compound	functional	remark	result
amorphous In20Ba15Te65	ML-r2SCAN+rVV10	a learned potential made the glass	material density 5.54 g/cc
Si₀.₅₁Ta₀.₃₁Y₀.₁₈O₁.₃₇₇N₀.₄₅₉ glass	ML-DFT (r2SCAN)	a learned potential made the glass	predicted band gap including tail states 2.89 eV